Values estimated by a neural network for real and hypothetical materials:

According to ML-r²SCAN+U, ScMoF6 in P2_12_12_1, no. 19 has an E(next same-spin CB) − E(lowest CB) of 0.0 eV.
At the ML-r²SCAN+U level, Sr2Cu2CoGaO7 in Ima2, no. 46 shows an E(next same-spin CB) − E(lowest CB) of 0.0 eV.
According to ML-r²SCAN+U, CaCrSiO5 in C2/c, no. 15 has an E(next same-spin CB) − E(lowest CB) of 0.4 eV.
According to ML-r²SCAN, Cu2MgV2O8 in C2/m, no. 12 has an E(next same-spin CB) − E(lowest CB) of 0.0 eV.